{"formula": "AgMg2InTe4", "sg": "I-42m", "xc": "ML-r2SCAN", "mean lattice thermal conductivity with one isotope of each element at 300 K by the Boltzmann equation in r2SCAN [W/(m K)]": 2.87}
{"formula": "BaCa2TiB2O8", "sg": "Fddd", "xc": "ML-r2SCAN", "mean lattice thermal conductivity with one isotope of each element at 300 K by the Boltzmann equation in r2SCAN [W/(m K)]": 2.79}
{"formula": "Ga4SiO8", "sg": "C2/m", "case": "at 300 K", "xc": "ML-r2SCAN", "isotopically pure lattice thermal conductivity [W/(m K)]": 11.9}
{"formula": "MgZrSe3", "sg": "C2/m", "xc": "ML-r2SCAN", "mean lattice thermal conductivity with one isotope of each element at 300 K by the Boltzmann equation in r2SCAN [W/(m K)]": 2.27}